Estimated by a model fitted to DFT

Crystal & Space group & System & Theory & Result \\
\hline
AlN & - & Mo substituting Al and migrating via a Al vacancy carrying total charge -3, wurtzite & ML-r2SCAN & long-range migration barrier 2.77 eV \\
BeO & P63mc & Ga atom at an interstitial site [+1], wurtzite & ML-HSE06 & migration barrier 0.87 eV \\